Q: What does ML-DFT-r2SCAN give for RbAuZn (No. 164)?
A: The mean linear thermal expansion at 300 K is 23.8 ppm/K.

Task: estimate the ML-DFT-r2SCAN result for C17H17BrO3 (P-1).
Answer: mean linear thermal expansion at 300 K 22.7 ppm/K

Task: estimate the ML-r2SCAN+U result for Hf₂MgGeB₄O₁₂ (No. 148).
Answer: mean linear thermal expansion at 300 K 5.7 ppm/K

Task: estimate the ML-DFT-r2SCAN result for CoB (Pnma).
Answer: mean linear thermal expansion at 300 K 7.5 ppm/K

Task: estimate the ML-r2SCAN+rVV10 result for ordered Mo₀.₃₇₅W₀.₆₂₅Se₁.₈₇₅S₀.₁₂₅ (No. 2).
Answer: mean linear thermal expansion at 300 K 7.6 ppm/K

Task: estimate the ML-DFT-r2SCAN result for RaWO₄ (No. 88).
Answer: mean linear thermal expansion at 300 K 11.3 ppm/K

Q: What does ML-r2SCAN, quasi-harmonic to first order give for Se₄Ge (No. 87)?
A: The mean linear thermal expansion at 300 K by r2SCAN is 20.5 10⁻⁶/K.

Task: estimate the ML-DFT-r2SCAN result for Cs₂ThZr₆Ge₂O₁₉ (No. 1).
Answer: mean linear thermal expansion at 300 K 7.2 ppm/K

Task: estimate the ML-r2SCAN, quasi-harmonic to first order result for Gd₄RhCd (No. 216).
Answer: mean linear thermal expansion at 300 K by r2SCAN 12.3 10⁻⁶/K

Q: What does ML-r2SCAN, quasi-harmonic to first order give for Al₅Ga₅Ge₃B₂Au₃ (No. 174)?
A: The mean linear thermal expansion at 300 K by r2SCAN is 13.2 10⁻⁶/K.

Q: What does ML-DFT-r2SCAN give for InF3 (Cmcm)?
A: The mean linear thermal expansion at 300 K is 16.1 ppm/K.

Q: What does ML-DFT-r2SCAN give for Zn₄Pa₂O₉ (No. 162)?
A: The mean linear thermal expansion at 300 K is 9.4 ppm/K.

Task: estimate the ML-DFT-r2SCAN result for Sr2Nb6Si4O25 (R3m).
Answer: mean linear thermal expansion at 300 K 4.0 ppm/K

Task: estimate the ML-r2SCAN+rVV10, quasi-harmonic to first order result for Mg4Te3Se (P-43m).
Answer: mean linear thermal expansion at 300 K by r2SCAN 5.2 10⁻⁶/K

Q: What does ML-r2SCAN, quasi-harmonic to first order give for Li₇MgBi₄Te₃ (No. 160)?
A: The mean linear thermal expansion at 300 K by r2SCAN is 21.3 10⁻⁶/K.

Q: What does ML-r2SCAN, quasi-harmonic to first order give for Sr₂Ti₃O₈ (No. 59)?
A: The mean linear thermal expansion at 300 K by r2SCAN is 8.6 10⁻⁶/K.

Q: What does ML-r2SCAN, quasi-harmonic to first order give for AlRh₂As (No. 62)?
A: The mean linear thermal expansion at 300 K by r2SCAN is 10.3 10⁻⁶/K.

Task: estimate the ML-r2SCAN, quasi-harmonic to first order result for RaTiGe₃O₉ (No. 60).
Answer: mean linear thermal expansion at 300 K by r2SCAN 5.0 10⁻⁶/K

Q: What does ML-r2SCAN+rVV10, quasi-harmonic to first order give for SbIH₂ (No. 62)?
A: The mean linear thermal expansion at 300 K by r2SCAN is 31.4 10⁻⁶/K.

Task: estimate the ML-r2SCAN, quasi-harmonic to first order result for TiVCrMn (No. 216).
Answer: mean linear thermal expansion at 300 K by r2SCAN 11.3 10⁻⁶/K

Task: estimate the ML-r2SCAN, quasi-harmonic to first order result for Y₃Sc₄Rh₄ (No. 71).
Answer: mean linear thermal expansion at 300 K by r2SCAN 10.6 10⁻⁶/K

Q: What does ML-DFT-r2SCAN give for ordered Hf₀.₅Ti₀.₅Si (No. 58)?
A: The mean linear thermal expansion at 300 K is 8.0 ppm/K.

Q: What does ML-r2SCAN+rVV10, quasi-harmonic to first order give for Zr₃PaSb₂Ir₂ (No. 15)?
A: The mean linear thermal expansion at 300 K by r2SCAN is 7.7 10⁻⁶/K.

Q: What does ML-r2SCAN, quasi-harmonic to first order give for LaMgGa (No. 189)?
A: The mean linear thermal expansion at 300 K by r2SCAN is 13.8 10⁻⁶/K.

Q: What does ML-DFT-r2SCAN give for Y₂TiO₅ (No. 62)?
A: The mean linear thermal expansion at 300 K is 7.0 ppm/K.

Task: estimate the ML-r2SCAN, quasi-harmonic to first order result for In₁₄Ge₈Te₇PbSe₂ (No. 43).
Answer: mean linear thermal expansion at 300 K by r2SCAN 6.9 10⁻⁶/K

Q: What does ML-r2SCAN, quasi-harmonic to first order give for Nb₅Se₆ (No. 12)?
A: The mean linear thermal expansion at 300 K by r2SCAN is 10.5 10⁻⁶/K.

Task: estimate the ML-DFT-r2SCAN result for ZnCoSn₆Ge₄ (No. 139).
Answer: mean linear thermal expansion at 300 K 14.8 ppm/K

Task: estimate the ML-r2SCAN, quasi-harmonic to first order result for Y₄Au₃Al (No. 25).
Answer: mean linear thermal expansion at 300 K by r2SCAN 12.1 10⁻⁶/K

Q: What does ML-r2SCAN, quasi-harmonic to first order give for Ni₂Pd₂Cu (No. 65)?
A: The mean linear thermal expansion at 300 K by r2SCAN is 13.3 10⁻⁶/K.

Task: estimate the ML-r2SCAN, quasi-harmonic to first order result for La₂VCr₂In₃Pd₂ (No. 63).
Answer: mean linear thermal expansion at 300 K by r2SCAN 14.0 10⁻⁶/K

Q: What does ML-DFT-r2SCAN give for Y₃₅Mg₇TiGeRh₂₉ (No. 123)?
A: The mean linear thermal expansion at 300 K is 10.6 ppm/K.